* monoclinic BaTeSe [No. 9]: ML-r2SCAN+rVV10 formation energy -1.50 eV per atom
* monoclinic La7W16N32 [No. 8], (100) surface plane: ML-RPBE adsorption energy of OH by RPBE -1.61 eV